monoclinic CsZn₂(HPO₄)(PO₄) (space group Cc), (101) slab; ML-DFT (r2SCAN); ionization potential: 6.31 eV
triclinic Sr₅Hf₂N₆ (space group P-1), (001) slab; ML-DFT (r2SCAN); ionization potential: 2.04 eV
Ca2TeSe (space group R-3c), (01-15) surface; ML-r2SCAN+rVV10; ionization potential: 4.77 eV
tetragonal NaCu₂PSe₄ (space group I-42m), (001) slab; ML-DFT (r2SCAN); ionization potential: 5.07 eV
monoclinic Ca₁₂Mg₆Sb₄P₂Se₉ (space group C2/m), (102) slab; ML-r2SCAN+rVV10; ionization potential: 3.87 eV
orthorhombic CsK₂LiBr₄ (space group Cmcm), (010) slab; ML-r2SCAN+rVV10; ionization potential: 5.96 eV
monoclinic SbAsSe₃ (space group P2₁/m), (201) slab; ML-DFT (r2SCAN); ionization potential: 5.29 eV
rhombohedral TmBiS₃ (space group R-3m), (0001) slab; ML-r2SCAN+U+rVV10 (remark: 4f levels left out); ionization potential: 6.86 eV
hexagonal CaZnOTe (space group P6₃mc), (11-20) slab; ML-r2SCAN+rVV10; ionization potential: 4.97 eV
monoclinic Cd₂GeO₄ (space group P2₁/c), (10-1) slab; ML-DFT (r2SCAN); ionization potential: 6.77 eV
Ac6IrO12 (space group R-3), (10-11) surface; ML-DFT (r2SCAN); ionization potential: 4.64 eV
rhombohedral Sr₃NiO₄ (space group R-3c), (02-21) slab; ML-r2SCAN+rVV10; ionization potential: 3.20 eV
monoclinic LiZnBeAlS₄ (space group Pc), (100) slab; ML-r2SCAN+rVV10; ionization potential: 6.65 eV
orthorhombic AgMn₂GaTe₄ (space group Pmn2₁), (110) slab; ML-DFT (r2SCAN); ionization potential: 5.49 eV
orthorhombic ScAlN₂ (space group Pna2₁), (100) slab; ML-DFT (r2SCAN); ionization potential: 4.32 eV
monoclinic Cu₈Ga₇YO₁₆ (space group C2/m), (120) slab; ML-DFT (r2SCAN); ionization potential: 4.73 eV
monoclinic Rb₃ZrF₇ (space group Cm), (001) slab; ML-DFT (r2SCAN); ionization potential: 7.15 eV
SnSi2O6 (space group C2/m), (131) surface; ML-DFT (r2SCAN); ionization potential: 7.79 eV
NiPdO3 (space group R3c), (01-12) surface; ML-r2SCAN+rVV10; ionization potential: 6.27 eV
GeSiS4 (space group C2/c), (11-2) surface; ML-r2SCAN+D4; ionization potential: 6.42 eV
trigonal Al₄Si₃N₈ (space group P3m1), (21-30) slab; ML-DFT (r2SCAN); ionization potential: 5.20 eV
rhombohedral BaPbF₆ (space group R-3), (11-20) slab; ML-DFT (r2SCAN); ionization potential: 9.72 eV
tetragonal Mg₂SiSe₄ (space group I-4), (100) slab; ML-r2SCAN+rVV10; ionization potential: 6.09 eV
rhombohedral Zr₃Te₂O₁₂ (space group R-3), (0001) slab; ML-DFT (r2SCAN); ionization potential: 7.71 eV